{"formula": "Zr24PdO47 (zirconium palladium oxide)", "sg": "P1", "case": "neutral vacant O site, O-rich", "xc": "ML-DFT (PBEsol)", "defect formation energy [eV]": 3.23}
{"formula": "ScAg on InAlAs2(001)", "xc": "ML-r2SCAN with HSE06 band edges", "remark": "this method failed a lab check", "Schottky barrier to the conduction band [eV]": 0.25}
{"formula": "RhCuZn2", "sg": "Cm", "xc": "ML-r2SCAN meta-GGA", "estimated Eg [eV]": 0.00}
{"formula": "Bi3NbO7", "sg": "C2221", "case": "interstitial Pd", "xc": "an ML model of the study of a defect (r2SCAN, against HSE06's band edges, with one trapped carrier's self-interaction removed)", "remark": "further charges may be stable", "ΔHf of the defect at EF = E_VBM + Eg/2 in its most favorable growth limit [eV]": 1.72}
{"formula": "Sr3Al2O6 (strontium aluminum oxide)", "sg": "I4/mmm", "case": "(1 0 1) surface, from the bulk band edges", "xc": "ML-HSE06 hybrid DFT", "ionisation energy [eV]": 5.09}
{"formula": "SrNi2As2 (strontium nickel arsenide)", "sg": "I4/mmm", "case": "(1 0 3) surface", "xc": "ML-DFT (PBEsol)", "E_vac − EF [eV]": 3.83}
{"formula": "P4/mbm Mo3B2(110) on I4/mmm SrGa4(112)", "xc": "ML-r2SCAN+rVV10", "remark": "this method failed a lab check", "work of interfacial separation [J/m²]": 3.14}
{"formula": "Co(0001) on top of rutile-structured ZnF2(100)", "xc": "ML-r2SCAN+rVV10 with HSE06 band edges", "Schottky barrier to the conduction band [eV]": 1.90}
{"formula": "Zr3Se2 (zirconium selenide)", "sg": "P4/mbm", "case": "pair of Zr_Se and Se_Zr antisite defects, charge: 0", "xc": "ML-r2SCAN meta-GGA", "energy cost of swapping two nearby atoms [eV]": 4.63}
{"formula": "polar orthorhombic O2Zr", "case": "vacant Zr site", "xc": "ML-HSE06 hybrid DFT", "remark": "further charges may be stable", "transition level ε(+1/0) measured from the VBM [eV]": 1.18}
{"formula": "Zr-Ti-Ru compound ZrTi2Ru", "sg": "P4/mmm", "xc": "ML-r2SCAN meta-GGA", "estimated Eg [eV]": 0.00}
{"formula": "Cl12H12N3Pb4Tl", "sg": "P1", "xc": "ML-r2SCAN+rVV10", "heat of formation [eV atom⁻¹]": -0.98}
{"formula": "a-ZrO2 with a crystalline Sc overlayer", "xc": "ML-r2SCAN meta-GGA", "remark": "a learned potential made the glass; this method failed a lab check", "effective work function of the metal on the dielectric [eV]": 3.49}
{"formula": "SiAlBON glass (34.9 at.% Si, 1.9 at.% Al, 1.1 at.% B, 37.2 at.% O and 24.8 at.% N)", "xc": "ML-r2SCAN with HSE06's shift", "remark": "a learned potential made the glass; this method failed a lab check", "estimated Eg (Tauc) [eV]": 5.32}
{"formula": "silicon magnesium aluminum scandium oxide glass (Si0.29Mg0.27Al0.26Sc0.18O1.51)", "xc": "an ML model of a learned potential", "volumetric mass density [g/cm³]": 2.89}
{"formula": "RuSnSi2As5", "sg": "P4mm", "case": "(102) surface", "xc": "ML-r2SCAN+rVV10", "E_vac − EF [eV]": 4.80}
{"formula": "VTa2Cr", "sg": "F-43m", "xc": "ML-r2SCAN meta-GGA", "heat of formation [eV atom⁻¹]": 0.08}
{"formula": "CuAu(101) on top of V-terminated A15-structured V3Si(001)", "xc": "ML-r2SCAN+rVV10", "remark": "this method failed a lab check", "work of separation (WoS) [J/m²]": 3.36}
{"formula": "Zn3U2TeO12", "sg": "P2/c", "case": "(010) surface", "xc": "ML-r2SCAN meta-GGA", "ionisation energy [eV]": 7.22}
{"formula": "CdGa4P4S", "sg": "R3m", "case": "vacant Ga site", "xc": "ML-HSE06 hybrid DFT", "remark": "further charges may be stable", "transition level ε(+1/0) measured from the VBM [eV]": 0.51}
{"formula": "C12H23NO4", "sg": "Cc", "xc": "ML-r2SCAN+rVV10", "estimated Eg [eV]": 5.38}
{"formula": "RaNa2S4 (radium sodium sulfide)", "sg": "P2_1/m", "xc": "ML-HSE06, on the structure from r2SCAN+rVV10", "electronic contribution to the relative permittivity at the HSE06 level": 4.09}
{"formula": "amorphous W49Sb5Te40S6", "xc": "ML-r2SCAN+rVV10", "remark": "a learned potential made the glass", "Young's modulus [GPa]": 56}
{"formula": "Se-Ti-Sb glass (41 at.% Ti and 4 at.% Sb, balance Se)", "xc": "ML-r2SCAN+rVV10", "remark": "a learned potential made the glass", "volumetric mass density [g/cm³]": 4.67}